Estimated by a model fitted to DFT

{"compound": "β-Ga2O3", "system": "pair made of a Sn dopant on a Ga site and a P dopant on a Ga site", "method": "ML-HSE06", "Eb for Fermi level at the conduction band minimum (positive means attraction) [eV]": 0.24}
{"compound": "baddeleyite (ZrO2)", "system": "pair made of a native O interstitial and a Si dopant on an O site", "method": "surrogate HSE06", "Eb for Si(O)•••• + O(i)× ⇌ (Si(O)–O(i))•••• (positive means attraction) [eV]": 4.29}
{"compound": "GaN", "system": "pair made of Mn at an interstitial site and Co at an interstitial site", "method": "ML-estimated HSE06", "Eb for neutral pair from neutral constituents (positive means attraction) [eV]": 0.64}
{"compound": "4H-SiC", "system": "pair made of Cr at an interstitial site and a B dopant on a Si site", "method": "surrogate HSE06", "Eb for neutral pair from neutral constituents (positive means attraction) [eV]": 3.74}
{"compound": "HfZrO4", "space_group": "Pc", "system": "Br on O's site next to N on O's site, an ordered alloy", "method": "estimated HSE06", "Eb for Br(O)• + N(O)′ ⇌ (Br(O)–N(O))× (positive means attraction) [eV]": 0.32}
{"compound": "Si", "system": "pair made of a substitutional Pd impurity and a substitutional Al impurity", "method": "ML-HSE06", "Eb for neutral pair from neutral constituents (positive means attraction) [eV]": 1.27}
{"compound": "beta-Si3N4", "space_group": "P63/m", "system": "Cd on Si's site next to Na on Si's site", "method": "ML-HSE06", "Eb for neutral pair from neutral constituents (positive means attraction) [eV]": 1.42}
{"compound": "monoclinic HfO2", "space_group": "No. 14", "system": "pair made of Na at an interstitial site and N at an interstitial site", "method": "ML-HSE06", "Eb for N(i)• + Na(i)• ⇌ (N(i)–Na(i))•• (positive means attraction) [eV]": 0.02}
{"compound": "InGaZnO4", "space_group": "No. 10", "system": "pair made of a native O interstitial and an I dopant on an O site, an ordered alloy", "method": "surrogate HSE06", "Eb for neutral pair from neutral constituents (positive means attraction) [eV]": 0.57}
{"compound": "alpha-Al2O3", "space_group": "R-3c", "system": "interstitial Cu next to interstitial Cu", "method": "ML-HSE06", "Eb for Cu(i)• + Cu(i)• ⇌ (Cu(i)–Cu(i))•• (positive means attraction) [eV]": 0.05}
{"compound": "rutile GeO2", "space_group": "No. 136", "system": "pair made of H at an interstitial site and Cu at an interstitial site", "method": "ML-estimated HSE06", "Eb for neutral pair from neutral constituents (positive means attraction) [eV]": 0.74}
{"compound": "alpha-quartz SiO2", "system": "pair made of Na at an interstitial site and the Si vacancy", "method": "surrogate HSE06", "Eb for V(Si)′′ + Na(i)• ⇌ (V(Si)–Na(i))′ (positive means attraction) [eV]": 3.93}
{"compound": "HfSiO4", "space_group": "I41/amd", "system": "Zr on Hf's site next to Zr on Hf's site", "method": "ML-predicted HSE06", "Eb for Fermi level at the conduction band minimum (positive means attraction) [eV]": -0.05}
{"compound": "rutile SnO2", "system": "pair made of a Si dopant on a Sn site and a N dopant on an O site", "method": "estimated HSE06", "Eb for neutral pair from neutral constituents (positive means attraction) [eV]": 0.12}
{"compound": "zinc-blende SiGe", "system": "pair made of Na at an interstitial site and N at an interstitial site, an ordered alloy", "method": "surrogate HSE06", "Eb for N(i)′ + Na(i)• ⇌ (N(i)–Na(i))× (positive means attraction) [eV]": 0.88}
{"compound": "CdTe", "system": "pair made of a Li dopant on a Cd site and a C dopant on a Te site", "method": "ML-HSE06", "Eb for C(Te)•• + Li(Cd)′ ⇌ (C(Te)–Li(Cd))• (positive means attraction) [eV]": 0.91}
{"compound": "molybdenite (MoS2)", "space_group": "No. 194", "system": "pair made of an O dopant on a S site and a B dopant on a Mo site", "method": "ML-HSE06", "Eb for B(Mo)′ + O(S)× ⇌ (B(Mo)–O(S))′ (positive means attraction) [eV]": 0.19}
{"compound": "MgO", "system": "pair made of the O vacancy and a C dopant on an O site", "method": "estimated HSE06", "Eb for C(O)× + V(O)•• ⇌ (C(O)–V(O))•• (positive means attraction) [eV]": 0.64}